Crystal; Symmetry; Case; Method; Remark; Energy of defect formation with the Fermi level at the gap centre [eV]
SrCaSn; Pnma; technetium substituting for tin, in the growth environment that most promotes this defect; ML-r2SCAN with HSE06 band edges; further charges may be stable; 1.9